Machine-learning estimates, not calculations

formula & case & functional & remark & 0/-1 ionization level above the VBM [eV] \\
\hline
baddeleyite-type HfO2 & complex of one W atom in place of a host Hf atom and Re occupying one Hf site at nearest-neighbour separation & estimated HSE06 & shallow levels aren't counted & 4.64 \\